Note: every value here is a machine-learned estimate of the named method's result; none was calculated or measured. Some random noise has been added.

At the surrogate HSE06 level, the neutral-state binding energy for the Au_Si substitutional defect as a nearest neighbour of Au on the Si sublattice in Si is 0.4 eV.
Result for IrO2 (rutile type) on Si(110) with a single Sc interstitial at the interface (remark: an idealized interface), surrogate r2SCAN level, best-site segregation energy: -3.6 eV.
System: Ag(111) on B-type pentoxide-type Nb2O5(111) with a sheet density of 6.9e14 O atoms per cm² where the two meet (remark: this method failed a lab check: a work of adhesion's change between two substrates); functional: surrogate r2SCAN+rVV10; work of separation: about 1.3 J/m².
The surrogate HSE06 functional places the defect binding energy (pair and separate parts all uncharged, positive means bound) for interstitial H directly beside Nb occupying one Ge site in SiGe (F-43m) at 1.62 eV.
Surrogate r2SCAN | the LaSi/Ge(110) heterointerface hosting substitutional Sb (remark: an idealized interface) | dopant segregation energy | -1.37 eV
Property: complex binding energy (sum of the two neutral formation energies minus that of the neutral pair); system: a complex of Ga at a site normally held by Ge and Br at a site normally held by Ge at nearest-neighbour separation in Ge; surrogate HSE06 value: 1.6 eV.
For the defect in Ge (Fd-3m) made by adding a single Au interstitial to the In3V cluster, the sequential binding energy (energy with which the preformed neutral cluster holds one further neutral interstitial) at the surrogate HSE06 level of theory is 3.25 eV.
The entry for a single O interstitial at the junction of Ni3Ge and Si(001) (remark: an idealized interface) records the surrogate r2SCAN best-site segregation energy as about -0.51 eV.
For a layer of Ni(111) on a substrate of ZrO2(111) (baddeleyite structure) with 9.1 atoms/nm² of H sandwiched between them (remark: this method failed a lab check: a work of adhesion's change between two substrates), the relaxed separation energy per unit area expected from surrogate r2SCAN+rVV10 is 0.68 J/m².
We consider an extra Sc atom between lattice sites at the interface of Si(111) with an overlayer of TiGe2 (remark: an idealized interface), for which the surrogate r2SCAN solute segregation energy (energy with the dopant at its preferred interface site less that with it in the semiconductor) is -1.79 eV.
For the Mo_i defect located at the Si(001)/ScRh3 boundary (remark: an idealized interface), the segregation energy (negative when the best interface site is more stable than a site inside the semiconductor) at the surrogate r2SCAN level of theory is -2.9 eV.
At the surrogate r2SCAN level, the work of separation after relaxation for Bi(0001) on NbO(110) (niobium monoxide structure) with B impurities at 5.5e14 cm⁻² trapped beneath the film (remark: not checked against measurements) is 0.85 J/m2.
Modelling the NiAl(110)/N-ended ε-TaN-type TaN(11-21) interface with 8.6 P atoms per square nanometre (remark: this method has passed no lab check, and failed one on pairs that react) with surrogate r2SCAN+rVV10, one finds that the film-substrate work of separation (including relaxation, with the impurity remaining on the surface where it is more stable) is about 2.5 J/m².
For the neutral complex binding energy of an interstitial vanadium atom next to the F-on-Te substitution in CdTe (F-43m), surrogate HSE06 yields 1.5 eV.
The value we adopt for the surrogate HSE06 pair binding strength (energy by which the neutral pair lies below its separate neutral constituents) of a pair of adjacent defects in HfO2 (P21/c) comprising a vacancy left by a missing Hf atom and one Cr atom in place of a host Hf atom is about 2.00 eV.
